Surrogate-model predictions

formula, functional, remark, result
Cr2AlC(0001) (P6_3/mmc)/Zr9S2(101) (I4_1/amd) interface, surrogate r2SCAN+rVV10, -, work of interfacial separation 3.97 J/m²
Ag(001) on TiSi-ended Ti5Si3(0001) (Mn5Si3 structure), surrogate r2SCAN+rVV10, "this method has passed no lab check, and failed one on pairs that react", work of separation (WoS) 2.23 J/m²
P-6m2 ZrTe(10-10) on P63/mmc Cd(10-10), surrogate r2SCAN+rVV10, -, work of interfacial separation 0.63 J/m²
Pm-3m HoMg(100) on Im-3m V(100), surrogate r2SCAN+rVV10, -, work of interfacial separation 2.79 J/m²
La4O4Se3(100) (Amm2)/TiO2(100) (P4_2/mnm) interface, surrogate r2SCAN+rVV10, -, work of interfacial separation 0.38 J/m²
TbHg(110) (Pm-3m)/AgGaSe2(101) (I-42d) interface, surrogate r2SCAN+rVV10, this method failed a lab check: work of separation, work of interfacial separation 1.75 J/m²
P4/mmm TiAl(110) on Fd-3m CoCr2O4(100), surrogate r2SCAN+rVV10, this method failed a lab check: work of separation, work of interfacial separation 3.61 J/m²
Y(0001) on MnP-structured NiSi(111), surrogate r2SCAN+rVV10, "this method has passed no lab check, and failed one on pairs that react", work of separation (WoS) 3.42 J/m²
ZrNi3(10-10) (P6_3/mmc)/Cd(10-10) (P6_3/mmc) interface, surrogate r2SCAN+rVV10, -, work of interfacial separation 2.81 J/m²
HfRu(111) (Pm-3m)/AgCl(100) (Fm-3m) interface, surrogate r2SCAN+rVV10, this method failed a lab check: work of separation, work of interfacial separation 2.34 J/m²
NbTe2(20-1) (C2/m)/ZnV2O6(201) (C2/m) interface, surrogate r2SCAN+rVV10, this method failed a lab check: work of separation, work of interfacial separation 0.33 J/m²
Be(0001) on GeO2(110) (rutile type), surrogate r2SCAN+rVV10, this method failed a lab check: a work of adhesion's change between two substrates, work of separation (WoS) 1.19 J/m²
Fm-3m YSe(100) on P-62m TaN(10-10), surrogate r2SCAN+rVV10, -, work of interfacial separation 2.71 J/m²
Au(110) (Fm-3m)/Pt3Te4(0001) (R-3m) interface, surrogate r2SCAN+rVV10, -, work of interfacial separation 1.26 J/m²
P6/mmm TaB2(0001) on Pm-3n V3Si(110), surrogate r2SCAN+rVV10, -, work of interfacial separation 5.66 J/m²
Cr3C2(001) (Pnma)/Cu2GeTe3(010) (Imm2) interface, surrogate r2SCAN+rVV10, -, work of interfacial separation 2.21 J/m²
LuPd(100) (Pm-3m)/LaNbO4(110) (C2/c) interface, surrogate r2SCAN+rVV10, this method failed a lab check: work of separation, work of interfacial separation 1.52 J/m²
TiRe(110) (Pm-3m)/Ta4AlC3(0001) (P6_3/mmc) interface, surrogate r2SCAN+rVV10, -, work of interfacial separation 5.64 J/m²
Nb21S8(100) (I4/m)/V3Ge(100) (Pm-3n) interface, surrogate r2SCAN+rVV10, -, work of interfacial separation 3.75 J/m²
Lu(10-10) (P6_3/mmc)/PbSe(111) (Fm-3m) interface, surrogate r2SCAN+rVV10, this method failed a lab check: work of separation, work of interfacial separation 2.54 J/m²
Cu15Si4(110) (I-43d)/HoAuSn(110) (F-43m) interface, surrogate r2SCAN+rVV10, this method failed a lab check: work of separation, work of interfacial separation 2.5 J/m²
P-3m1 Sc2C(0001) on I4/m Ti5Te4(100), surrogate r2SCAN+rVV10, -, work of interfacial separation 1.23 J/m²
P4/nmm LaOF(100) on Fm-3m PbF2(110), surrogate r2SCAN+rVV10, -, work of interfacial separation 1.47 J/m²
P4/mmm FePd(101) on P63/mmc TiSe(10-10), surrogate r2SCAN+rVV10, -, work of interfacial separation 1.9 J/m²